compound	functional	remark	ε(0)
Hf-Sr-O glass (cation ratio Hf:Sr = 62:38)	ML-r²SCAN	a learned potential made the glass	15.8
Ta-Zn-Ti-O glass (cation ratio Ta:Zn:Ti = 57:22:21)	ML-r²SCAN	a learned potential made the glass	20.3
Nb-Ti-Si-Al-O glass (cation ratio Nb:Ti:Si:Al = 69:16:8:7)	ML-r²SCAN	a learned potential made the glass	20.3
tantalum-tellurium glass (34 at.% Ta and 66 at.% Te)	ML-r²SCAN	a learned potential made the glass	20.5
indium-germanium-tellurium-sulfur glass (22 at.% In, 19 at.% Ge, 49 at.% Te and 10 at.% S)	ML-r²SCAN	a learned potential made the glass	23.8
Ti$_{22.7}$B$_{15.8}$O$_{46.8}$N$_{14.8}$ glass	ML-r²SCAN	a learned potential made the glass	18.4
La-Hf-Si-O glass (cation ratio La:Hf:Si = 56:27:17)	ML-r²SCAN	a learned potential made the glass	19.9
amorphous Sb52Al29La19 oxynitride with 50% N	ML-r²SCAN	a learned potential made the glass	20.6
Hf-Bi-La-O glass (cation ratio Hf:Bi:La = 68:17:15)	ML-r²SCAN	a learned potential made the glass	21.8
Te$_{22.3}$B$_{7.5}$Sc$_{6.8}$Si$_{3.2}$O$_{36.2}$N$_{24.1}$ glass	ML-r²SCAN	a learned potential made the glass	16.9
amorphous Al71Si17Hf12 oxynitride with 26% N	ML-r²SCAN	a learned potential made the glass	9.9
amorphous Si66Li20Y14 oxide	ML-r²SCAN	a learned potential made the glass	6.48